Predictions of a model fitted to DFT for materials that may not exist

junction between Ge<sub>0.15625</sub>Si<sub>0.84375</sub> and In<sub>0.25</sub>Al<sub>0.75</sub>As<sub>0.5625</sub>P<sub>0.4375</sub>, pseudomorphic on Ge(001) | ML-HSE06 + spin-orbit coupling (remark: this method failed a lab check) | barrier height for holes going from Si<sub>0.84375</sub>Ge<sub>0.15625</sub> to In<sub>0.25</sub>Al<sub>0.75</sub>As<sub>0.5625</sub>P<sub>0.4375</sub> 0.54 eV
C<sub>4</sub>H<sub>5</sub>MgO<sub>2</sub> (space group Pmm2) | ML-r²SCAN+rVV10 | B<sub>0</sub> 22.9 GPa
InGa3N4 (space group Cc), (22-3) surface | ML-r2SCAN | IP 5.63 eV
Cs16CaHg7I8Br24 (space group Cm), (001) surface | ML-r2SCAN | specific surface energy 0.08 J m-2